compound, symmetry, theory, longitudinal wave speed cL [km s⁻¹]
Mg₅Si, Cmmm, ML-r2SCAN, 6.4